Wherever a method is named below, the value is a machine-learned estimate of what it would give, not a calculation or measurement. Some random noise has been added.

Density functional theory with ML-estimated HSE puts the E$_{bind}$ (energy released on pairing) for neutral defects for the As–Ta complex (AsGe–TaGe) in germanium (Ge) at 0.9 eV.
The ML-estimated r²SCAN relaxed interfacial work of separation for Ru(0001) on LaAlO3(10-10) with 7.9e14 atoms/cm² of C trapped beneath the film (remark: not checked against measurements) is 1.1 J m⁻².
In this work, the pair binding energy (energy cost of separating the pair) for neutral pair from neutral constituents for Mg_{Ge}-Re_{Ge} in diamond-cubic Ge at the ML-estimated HSE level is about 1.2 eV.
The binding energy E_b for neutral pair from neutral constituents (isolated defects minus complex) that ML-estimated HSE assigns to a vacancy of Ga next to Sr on Ga's site in zinc-blende GaSb (F-43m) is 1.42 eV.
Density functional theory with ML-estimated r2SCAN+rVV10 puts the relaxed adhesion energy (work per area to split the interface, minimized over which surface keeps the impurity) for the Ag(001)/β-gallia-structured Ga2O3(100) interface after the addition of Zr impurities at 7.1e14 cm⁻² (remark: this method failed a lab check: a work of adhesion's change between two substrates) at 1.5 J m⁻².
